Estimates for ideal, clean interfaces

ML-estimated r2SCAN+rVV10 run on Ta₂C (101̄0) [P3̄m1] deposited on Pt₂B (101̄0) [P6₃/mmc] finished: W_sep = 5.46 J/m²